ML-r2SCAN meta-GGA predicts that a-(SiO2)0.795(Al2O3)0.151(Ta2O5)0.054 (remark: a learned potential made the glass) has a predicted E_gap (incl. tail states) of 4.07 eV.
ML-r2SCAN meta-GGA predicts that a-(SiO2)0.876(MgO)0.093(Sc2O3)0.031 (remark: a learned potential made the glass) has a predicted E_gap (incl. tail states) of 4.57 eV.
ML-HSE06 hybrid DFT gives a-Ga13As49Sb38 (remark: a learned potential made the glass) a predicted Eg (without band tails) of 1.47 eV.
ML-r2SCAN meta-GGA gives a-Si0.77Ta0.23O1.756N0.239 (remark: a learned potential made the glass) a predicted E_gap (incl. tail states) of 2.88 eV.
ML-r2SCAN meta-GGA predicts that a-(SiO2)0.503(MgO)0.354(Sc2O3)0.143 (remark: a learned potential made the glass) has a predicted E_gap (incl. tail states) of 4.31 eV.
ML-HSE06 hybrid DFT gives a-As29Se71 (remark: a learned potential made the glass) a predicted Eg (without band tails) of 2.16 eV.
ML-HSE06 hybrid DFT predicts that a-Si47As24Sb29 (remark: a learned potential made the glass) has a predicted Eg (without band tails) of 1.59 eV.
ML-HSE06 hybrid DFT gives a-Si0.71Ti0.22Y0.07O1.333N0.421 (remark: a learned potential made the glass) a predicted E_gap (incl. tail states) of 3.29 eV.
ML-r2SCAN+D3 predicts that a-Ti32Te15Se53 (remark: a learned potential made the glass) has a predicted Eg (without band tails) of 1.38 eV.
ML-r2SCAN+D3 gives a-Ge4Sb26Te27S43 (remark: a learned potential made the glass) a predicted Eg (without band tails) of 1.23 eV.
ML-r2SCAN meta-GGA gives amorphous Al44Si28Sc28 oxide (remark: a learned potential made the glass) a predicted E_gap (incl. tail states) of 4.26 eV.
ML-HSE06 hybrid DFT gives a-Ge36Si5As33Sb9S17 (remark: a learned potential made the glass) a predicted Eg (without band tails) of 1.55 eV.
ML-HSE06 hybrid DFT gives a-Si0.7Mg0.3O1.054N0.431 (remark: a learned potential made the glass) a predicted E_gap (incl. tail states) of 4.41 eV.
ML-HSE06 hybrid DFT predicts that amorphous Si81Al19 oxide (remark: a learned potential made the glass) has a predicted E_gap (incl. tail states) of 6.12 eV.
ML-r2SCAN meta-GGA gives amorphous Si90Sc10 oxynitride with 17% N (remark: a learned potential made the glass) a predicted E_gap (incl. tail states) of 3.56 eV.
ML-r2SCAN meta-GGA gives amorphous Se54La27Y19 oxynitride with 33% N (remark: a learned potential made the glass) a predicted E_gap (incl. tail states) of 2.57 eV.